Properties predicted by machine learning for materials that may not exist.

With ML-r2SCAN, we obtain for NbTiO3N (P1, no. 1) a mean electron effective mass of 1.81 electron masses. With ML-r2SCAN+rVV10, we obtain for Rb2ThCl8 (C2/m) a mean electron effective mass of 13.7 electron masses. With ML-r2SCAN, we obtain for Zr7GeMo16O64 (C2/m, no. 12) a mean electron effective mass of 1.82 electron masses. With ML-r2SCAN, we obtain for Zn2MgP2 (P-3m1, no. 164) a mean electron effective mass of 0.28 electron masses. With ML-r2SCAN+rVV10, we obtain for ScCaRbCl6 (P-31c, no. 163) a mean electron effective mass of 29 electron masses. With ML-r2SCAN, we obtain for ZnMgF4 (I41/amd, no. 141) a mean electron effective mass of 0.52 electron masses. With ML-r2SCAN+rVV10, we obtain for SnTiSc2O6 (P-31c, no. 163) a mean electron effective mass of 2.48 electron masses. With ML-r2SCAN+U, we obtain for NiTiP2O8 (P21/c, no. 14) a mean electron effective mass of 14.9 electron masses. Calculations on C20H20Cl2S2O4 (P-1, no. 2) with ML-r2SCAN+rVV10 yield a mean electron effective mass of 5.8 electron masses. With ML-r2SCAN+rVV10, we obtain for NpLiKCl6 (P-31c, no. 163) a mean electron effective mass of 42 electron masses. With ML-r2SCAN+rVV10, we obtain for BeAl2SiO6 (Pnma) a mean electron effective mass of 0.45 electron masses. With ML-r2SCAN+U+rVV10, we obtain for ZnOHCl (R3m, no. 160) a mean electron effective mass of 0.36 electron masses. Calculations on Bi3AgTe5 (P3m1, no. 156) with ML-r2SCAN+rVV10 yield a mean electron effective mass of 0.249 electron masses. Calculations on Ga7ScCu8O16 (C2/m, no. 12) with ML-r2SCAN yield a mean electron effective mass of 0.54 electron masses. Calculations on C4H7I2GeS2 (Cc, no. 9) with ML-r2SCAN+rVV10 yield a mean electron effective mass of 2.55 electron masses. Calculations on La2CrTe6O18 (P3c1) with ML-r2SCAN+rVV10 yield a mean electron effective mass of 18.9 electron masses. With ML-r2SCAN+U, we obtain for ZrCuLa2O6 (C2/m, no. 12) a mean electron effective mass of 4.5 electron masses. Calculations on Cs2KLuF6 (Fm-3m) with ML-r2SCAN yield a mean electron effective mass of 0.47 electron masses. Calculations on HgIn3Cs9Ge2Sb6 (R3m, no. 160) with ML-r2SCAN+rVV10 yield a mean electron effective mass of 0.84 electron masses. With ML-r2SCAN+U+rVV10, we obtain for PbZrO4 (R3, no. 146) a mean electron effective mass of 0.52 electron masses. Calculations on C12H20P2O2 (Cmm2, no. 35) with ML-r2SCAN+rVV10 yield a mean electron effective mass of 3.8 electron masses. With ML-r2SCAN+rVV10, we obtain for Ra2Ba10Sb7Cl3 (P-1, no. 2) a mean electron effective mass of 0.66 electron masses. Calculations on Ga6Zn2SiGe3Te7 (P-1, no. 2) with ML-r2SCAN+rVV10 yield a mean electron effective mass of 0.183 electron masses. Calculations on Y3Ge6N11 (P4bm, no. 100) with ML-r2SCAN yield a mean electron effective mass of 0.68 electron masses.